Estimated by a model fitted to DFT

According to ML-predicted HSE06, a pair made of a nickel atom occupying a hafnium lattice site and a fluorine atom occupying an oxygen lattice site (NiHf–FO) in m-hafnium(IV) oxide (remark: shallow levels aren't counted) has a (+/0) defect level above the top of the valence band of 1.19 eV.